These calculated values have been blurred a little, so none is exact.

Method: approximate r2SCAN with HSE06 band edges; property: E_c − E_F at the interface; structure: the Rh/Ga₂AsSb (001) metal-semiconductor junction (remark: this method failed a lab check: a barrier's change between two contacts on one III–V crystal; this method failed a lab check: a barrier's change between two nitrides or other such compounds on Si or Ge); value: about 0.4 eV.
The approximate r2SCAN with HSE06 band edges prediction for the E_c − E_F at the interface of In on AlGaSb2(110) (remark: this method failed a lab check: a barrier's change between two contacts on one III–V crystal; this method failed a lab check: a barrier's change between two nitrides or other such compounds on Si or Ge) is 0.70 eV.
Within the approximate r2SCAN with HSE06 band edges approximation, the E_c − E_F at the interface for the TiSi₂/CdZnTe₂ (110) metal-semiconductor junction (remark: this method failed a lab check: a barrier's change between two contacts on one III–V crystal; this method failed a lab check: a barrier's change between two nitrides or other such compounds on Si or Ge) takes the value about 0.0 eV.
For the PdSn/ZnO (0001̄) metal-semiconductor junction (remark: this method failed its lab check), we find the approximate r2SCAN with HSE06 band edges E_c − E_F at the interface to be about 0.1 eV.
Result for Ti3AlC2 on Ga2AsP(001) (remark: this method failed its lab check), approximate r2SCAN with HSE06 band edges level, E_c − E_F at the interface: 0.50 eV.
The entry for In (101) in contact with Mg-terminated KMgF₃ (001) (cubic perovskite type) records the approximate r2SCAN+rVV10 with HSE06 band edges E_c − E_F at the interface as about 3.97 eV.
Here the E_c − E_F at the interface for Yb on AlGaAs2(001) (remark: this method failed a lab check: a barrier's change between two contacts on one III–V crystal; this method failed a lab check: a barrier's change between two nitrides or other such compounds on Si or Ge) is given by approximate r2SCAN with HSE06 band edges as about 0.31 eV.
Property: E_c − E_F at the interface; system: TiP on α-Ga2O3(0001) (remark: this method failed its lab check); approximate r2SCAN with HSE06 band edges value: about 0.05 eV.
